* amorphous SmScO3/GaN heterojunction: ML-r²SCAN with hybrid band edges (remark: a learned potential made the glass; this method failed a lab check; 4f levels left out) conduction-edge offset (SmScO3 relative to GaN) 1.49 eV
* amorphous Al0.9Ca0.1O1.45 on monolayer WSe2: ML-r²SCAN with hybrid band edges (remark: a learned potential made the glass; this method failed a lab check) conduction-edge offset (Al0.9Ca0.1O1.45 relative to WSe2) 1.65 eV
* amorphous Lu0.9Si0.1O1.55 on GaN: ML-r²SCAN with hybrid band edges (remark: a learned potential made the glass; this method failed a lab check) conduction-edge offset (Lu0.9Si0.1O1.55 relative to GaN) 1.65 eV
* amorphous Mg0.8Nb0.2O1.11N0.12 on GaN: ML-r²SCAN with hybrid band edges (remark: a learned potential made the glass; this method failed a lab check) conduction-edge offset (Mg0.8Nb0.2O1.11N0.12 relative to GaN) 1.02 eV
* amorphous Si0.8Nd0.2O1.9/GaN heterojunction: ML-r²SCAN with hybrid band edges (remark: a learned potential made the glass; this method failed a lab check; 4f levels left out) conduction-edge offset (Si0.8Nd0.2O1.9 relative to GaN) 3.48 eV
* amorphous Y0.8Sr0.2O1.2N0.13 on Ga2AsP: ML-r²SCAN with hybrid band edges (remark: a learned potential made the glass; this method failed a lab check) conduction-edge offset (Y0.8Sr0.2O1.2N0.13 relative to Ga2AsP) 1.10 eV
* amorphous TaRhO4/SiGe heterojunction: ML-r²SCAN with hybrid band edges (remark: a learned potential made the glass; this method failed a lab check) conduction-edge offset (TaRhO4 relative to SiGe) 0.81 eV
* amorphous Si2Nb2O9 on Si: ML-r²SCAN with hybrid band edges (remark: a learned potential made the glass; this method failed a lab check) conduction-edge offset (Si2Nb2O9 relative to Si) 0.64 eV
* amorphous Ti0.9Hf0.1O1.22N0.52 on 4H-SiC: ML-r²SCAN with hybrid band edges (remark: a learned potential made the glass; this method failed a lab check) conduction-edge offset (Ti0.9Hf0.1O1.22N0.52 relative to 4H-SiC) -0.83 eV
* amorphous Sr0.7Lu0.3O1.15/Si3Ge heterojunction: ML-r²SCAN with hybrid band edges (remark: a learned potential made the glass; this method failed a lab check) conduction-edge offset (Sr0.7Lu0.3O1.15 relative to Si3Ge) 1.37 eV
* amorphous Sc0.9Mg0.1O1.45/GaN heterojunction: ML-r²SCAN with hybrid band edges (remark: a learned potential made the glass; this method failed a lab check) conduction-edge offset (Sc0.9Mg0.1O1.45 relative to GaN) 1.70 eV
* amorphous B0.6Sr0.4O1.3 on monolayer MoSe2: ML-r²SCAN with hybrid band edges (remark: a learned potential made the glass; this method failed a lab check) conduction-edge offset (B0.6Sr0.4O1.3 relative to MoSe2) 3.17 eV